Estimated by a model fitted to DFT

The Ga$_{\mathrm{i}}$-Li$_{\mathrm{i}}$ complex in GaN (gallium mononitride) was studied in ML-predicted HSE06 hybrid DFT, where its binding energy E$_{b}$ for E$_{F}$ = E$_{v}$ + E$_{g}$/2 (energy released on pairing) equals -0.9 eV.

Within ML-HSE06 hybrid DFT, the Ti$_{\mathrm{Ga}}$-W$_{\mathrm{Zn}}$ complex in InGaZnO$_{4}$ (indium gallium zinc oxide) in P2/m, no. 10 (ordered arrangement of the alloy atoms) (remark: shallow levels aren't counted) is found to have a trap level E$_{t}$ − E$_{v}$ (3+/2+) of 2.45 eV.

Within estimated HSE06 hybrid DFT, the Al$_{\mathrm{Zr}}$-Fe$_{\mathrm{Zr}}$ complex in HfZrO$_{4}$ (hafnium zirconate) in Pc, no. 7 (ordered arrangement of the alloy atoms) is found to have a binding energy E$_{b}$ for Al$_{\mathrm{Zr}}^{0}$ + Fe$_{\mathrm{Zr}}^{+}$ ⇌ (Al$_{\mathrm{Zr}}$–Fe$_{\mathrm{Zr}}$)$^{+}$ (energy released on pairing) of 0.48 eV.

The Nb$_{\mathrm{Hf}}$-Cu$_{\mathrm{i}}$ complex in HfSiO$_{4}$ (hafnium(IV) silicate) in I4$_{1}$/amd, no. 141 was studied in ML-estimated HSE06 hybrid DFT (remark: shallow levels aren't counted), where its trap level E$_{t}$ − E$_{v}$ (2+/+) equals 3.19 eV.

A vacancy of As next to interstitial Na in CuAu-I ordered InGaAs2 in P-4m2 (an ordered alloy) was studied in ML-estimated HSE06 hybrid DFT, where its binding energy E$_{b}$ for E$_{F}$ = E$_{v}$ + E$_{g}$/2 (energy released on pairing) equals 0.04 eV.

Within estimated HSE06 hybrid DFT, the N$_{\mathrm{C}}$-Co$_{\mathrm{i}}$ complex in C (carbon) in Fd-3m, no. 227 is found to have a binding energy E$_{b}$ for neutral defects (energy released on pairing) of 2.88 eV.

The Ag$_{\mathrm{Si}}$-Zn$_{\mathrm{Si}}$ complex in low quartz (silicon(IV) oxide) was studied in ML-HSE06 hybrid DFT (remark: shallow levels aren't counted), where its trap level E$_{t}$ − E$_{v}$ (2−/3−) equals 4.02 eV.

The Va$_{\mathrm{Ga}}$-K$_{\mathrm{i}}$ complex in β-gallium sesquioxide in C2/m, no. 12 was studied in ML-HSE06 hybrid DFT, where its binding energy E$_{b}$ for Va$_{\mathrm{Ga}}^{2-}$ + K$_{\mathrm{i}}^{+}$ ⇌ (Va$_{\mathrm{Ga}}$–K$_{\mathrm{i}}$)$^{-}$ (energy released on pairing) equals 2.36 eV.

The Na$_{\mathrm{La}}$-Va$_{\mathrm{O}}$ complex in hexagonal lanthanum sesquioxide was studied in surrogate HSE06 hybrid DFT, where its binding energy E$_{b}$ for Na$_{\mathrm{La}}^{0}$ + Va$_{\mathrm{O}}^{2+}$ ⇌ (Na$_{\mathrm{La}}$–Va$_{\mathrm{O}}$)$^{2+}$ (energy released on pairing) equals 0.72 eV.

The Sc$_{\mathrm{La}}$-Va$_{\mathrm{La}}$ complex in rhombohedral perovskite lanthanum aluminium oxide was studied in ML-estimated HSE06 hybrid DFT, where its binding energy E$_{b}$ for Sc$_{\mathrm{La}}^{0}$ + Va$_{\mathrm{La}}^{0}$ ⇌ (Sc$_{\mathrm{La}}$–Va$_{\mathrm{La}}$)$^{0}$ (energy released on pairing) equals 0.39 eV.

The P$_{\mathrm{Si}}$-Na$_{\mathrm{i}}$ complex in 4H-carborundum was studied in estimated HSE06 hybrid DFT, where its binding energy E$_{b}$ for neutral defects (energy released on pairing) equals 0.29 eV.

Within estimated HSE06 hybrid DFT, the Re$_{\mathrm{In}}$-Zr$_{\mathrm{In}}$ complex in bixbyite diindium trioxide in Ia-3, no. 206 (remark: shallow levels aren't counted) is found to have a trap level E$_{t}$ − E$_{v}$ (5+/4+) of 0.96 eV.

The In$_{\mathrm{Ge}}$-Li$_{\mathrm{i}}$ complex in zinc-blende SiGe in F-43m, no. 216 (ordered arrangement of the alloy atoms) was studied in ML-HSE06 hybrid DFT, where its binding energy E$_{b}$ for n-type limit, E$_{F}$ = E$_{c}$ (energy released on pairing) equals 0.49 eV.

Mn on Sn's site next to interstitial Cu in rutile SnO2 in P42/mnm was studied in surrogate HSE06 hybrid DFT, where its binding energy E$_{b}$ for Mn$_{\mathrm{Sn}}^{0}$ + Cu$_{\mathrm{i}}^{+}$ ⇌ (Mn$_{\mathrm{Sn}}$–Cu$_{\mathrm{i}}$)$^{+}$ (energy released on pairing) equals 0.81 eV.

Within estimated HSE06 hybrid DFT, the B$_{\mathrm{Zr}}$-Ti$_{\mathrm{Zr}}$ complex in monoclinic zirconium(IV) oxide in P2$_{1}$/c, no. 14 (remark: shallow levels aren't counted) is found to have a trap depth E$_{c}$ − E$_{t}$ (2+/+) of 4.78 eV.

Within estimated r2SCAN meta-GGA, W migration by the interstitial mechanism in HfO2 in Pca21 (polar orthorhombic, charge 0) is found to have a migration barrier of 2.31 eV.